## Os(0001) on a spinel-structured MgAl2O4(001) substrate
ML-r2SCAN+rVV10 with HSE06 band edges results
electron barrier: 3.7 eV

## amorphous 46Al2O3–54GeO2 (mol%)
ML-HSE06 hybrid DFT results
remark: a learned potential made the glass
estimated gap with tail states: 4.9 eV